Machine-learning estimates, not calculations

When Pd(111) on W5Si3(101) (W5Si3 structure) is calculated with surrogate r2SCAN+rVV10 (remark: this method has passed no lab check, and failed one on pairs that react), the ideal work of separation (W_sep) is 4.65 J/m2.

When TiAl(101) on Y-ended YB2(0001) (aluminium diboride structure) is calculated with surrogate r2SCAN+rVV10 (remark: this method has passed no lab check, and failed one on pairs that react), the ideal work of separation (W_sep) is 2.6 J/m2.

When Pnma HfSi(210) on Cmcm CrB(111) is calculated with surrogate r2SCAN+rVV10, the separation work is 3.34 J/m2.

When a B2 YAg(111)/cubic La(111) junction is calculated with surrogate r2SCAN+rVV10, the separation work is 1.93 J/m2.

When a rhombohedral PtTe(0001)/cubic SrO(100) junction is calculated with surrogate r2SCAN+rVV10 (remark: this method failed a lab check: work of separation), the separation work is 0.56 J/m2.

We ran surrogate r2SCAN+rVV10 on an orthorhombic ZrSi(001)/WC-type MoP(0001) junction and found that its separation work is 4.04 J/m2.

When R-3c NdAlO3(01-12) on P21/m HfS3(001) is calculated with surrogate r2SCAN+rVV10, the separation work is 0.69 J/m2.

We ran surrogate r2SCAN+rVV10 on R-3c Ga2O3(01-12) on R-3c NdAlO3(11-20) and found that its separation work is 1.54 J/m2.

When a cubic YSe(100)/cubic SrTl(111) junction is calculated with surrogate r2SCAN+rVV10, the separation work is 0.87 J/m2.

When R-3m Sb(01-15) on C2/m AlNbO4(001) is calculated with surrogate r2SCAN+rVV10 (remark: this method failed a lab check: work of separation), the separation work is 0.22 J/m2.

We ran surrogate r2SCAN+rVV10 on C2/m NbAs2(20-1) on Fm-3m TiN(100) and found that its separation work is 1.41 J/m2.

When an α-Po(100)/tetragonal Bi2O2Se(112) junction is calculated with surrogate r2SCAN+rVV10 (remark: this method failed a lab check: work of separation), the separation work is 0.54 J/m2.

We ran surrogate r2SCAN+rVV10 on a CsCl-type TlCl(100)/trigonal Ag2BaS2(0001) junction and found that its separation work is 0.46 J/m2.

When a tetragonal HfH2(112)/orthorhombic Ir2Si(001) junction is calculated with surrogate r2SCAN+rVV10, the separation work is 3.46 J/m2.

We ran surrogate r2SCAN+rVV10 on a cubic ZrRh3(111)/hexagonal Na3Sb(10-10) junction (remark: this method failed a lab check: work of separation) and found that its separation work is 1.23 J/m2.

When P63/m Ti3Se4(10-10) on P42/n Nb3Si(100) is calculated with surrogate r2SCAN+rVV10, the separation work is 2.36 J/m2.